Surrogate-model predictions

According to ML-r²SCAN+rVV10, a hexagonal NbN(10-10)/YCuO2(11-22) stack (remark: this method failed a lab check: work of separation) has a work of separation of 1.36 J/m².
At the ML-r²SCAN+rVV10 level, a WC(10-11)/YB2(10-11) stack shows a work of separation of 3.28 J/m².